Y₀.₅La₀.₅ScO₃–PbTi₀.₅Hf₀.₅O₃ heterointerface, coherently strained to (001)-oriented AgSbO₃
functional: an ML model of a dielectric-dependent hybrid + SOC
remark: this method failed a lab check
hole barrier from the first layer into the second: -0.98 eV

β-Al₀.₇₅In₀.₅Ga₀.₇₅O₃–β-Al₁.₂₅In₀.₅Ga₀.₂₅O₃ heterointerface, coherently strained to (001)-oriented β-Ga₂O₃
functional: an ML model of a dielectric-dependent hybrid + SOC
remark: this method failed a lab check
hole barrier from the first layer into the second: 0.22 eV

β-Al₁.₂₅In₀.₅Ga₀.₂₅O₃–β-In₀.₂₅Al₀.₇₅GaO₃ heterointerface, coherently strained to (001)-oriented β-Ga₂O₃
functional: an ML model of a dielectric-dependent hybrid + SOC
remark: this method failed a lab check
hole barrier from the first layer into the second: -0.08 eV

β-AlGa₀.₇₅In₀.₂₅O₃–β-Al₀.₂₅In₀.₂₅Ga₁.₅O₃ heterointerface, coherently strained to (001)-oriented β-Al₁.₂₅In₀.₂₅Ga₀.₅O₃
functional: an ML model of a dielectric-dependent hybrid + SOC
remark: this method failed a lab check
hole barrier from the first layer into the second: -0.16 eV

KTaO3/PbHfO3 on PrScO3(001)
functional: an ML model of a dielectric-dependent hybrid + SOC
remark: this method failed a lab check
hole barrier from the first layer into the second: -0.85 eV

β-Ga₀.₇₅Al₁.₂₅O₃–β-In₀.₂₅Al₀.₇₅GaO₃ heterointerface, coherently strained to (010)-oriented β-In₀.₂₅Ga₁.₇₅O₃
functional: an ML model of a dielectric-dependent hybrid + SOC
remark: this method failed a lab check
hole barrier from the first layer into the second: -0.06 eV

AgNbO3/LaScO3 on SrZr0.25Ti0.75O3(001)
functional: an ML model of a dielectric-dependent hybrid + SOC
remark: this method failed a lab check
hole barrier from the first layer into the second: 0.84 eV

strontium stannate–BaTi₀.₇₅Sn₀.₂₅O₃ heterointerface, coherently strained to (001)-oriented SrHf₀.₅Sn₀.₅O₃
functional: an ML model of a dielectric-dependent hybrid + SOC
remark: this method failed a lab check
hole barrier from the first layer into the second: -0.69 eV

SrZrO3/BaSn0.25Ge0.75O3 on KTaO3(001)
functional: an ML model of a dielectric-dependent hybrid + SOC
remark: this method failed a lab check
hole barrier from the first layer into the second: -0.52 eV

Y₀.₅La₀.₅InO₃–bismuth scandate heterointerface, coherently strained to (001)-oriented SrTiO₃
functional: an ML model of a dielectric-dependent hybrid + SOC
remark: this method failed a lab check
hole barrier from the first layer into the second: -0.71 eV

β-AlGaO₃–β-Al₀.₇₅In₀.₅Ga₀.₇₅O₃ heterointerface, coherently strained to (010)-oriented β-Al₀.₂₅Ga₁.₇₅O₃
functional: an ML model of a dielectric-dependent hybrid + SOC
remark: this method failed a lab check
hole barrier from the first layer into the second: -0.07 eV

β-Al₁.₂₅In₀.₅Ga₀.₂₅O₃–β-Ga₁.₇₅In₀.₂₅O₃ heterointerface, coherently strained to (010)-oriented β-Ga₂O₃
functional: an ML model of a dielectric-dependent hybrid + SOC
remark: this method failed a lab check
hole barrier from the first layer into the second: -0.11 eV

Sr₀.₅Ca₀.₅Hf₀.₇₅Sn₀.₂₅O₃–lanthanum scandate heterointerface, coherently strained to (001)-oriented YInO₃
functional: an ML model of a dielectric-dependent hybrid + SOC
remark: this method failed a lab check
hole barrier from the first layer into the second: -0.66 eV

SrTiO3/PbHfO3 on LaScO3(001)
functional: an ML model of a dielectric-dependent hybrid + SOC
remark: this method failed a lab check
hole barrier from the first layer into the second: -0.44 eV

barium titanate–Pb₀.₅Ba₀.₅HfO₃ heterointerface, coherently strained to (001)-oriented AgNbO₃
functional: an ML model of a dielectric-dependent hybrid + SOC
remark: this method failed a lab check
hole barrier from the first layer into the second: -0.29 eV

Ba₀.₅Sr₀.₅Zr₀.₂₅Hf₀.₇₅O₃–Y₀.₅La₀.₅ScO₃ heterointerface, coherently strained to (001)-oriented K₀.₅Ag₀.₅TaO₃
functional: an ML model of a dielectric-dependent hybrid + SOC
remark: this method failed a lab check
hole barrier from the first layer into the second: -0.53 eV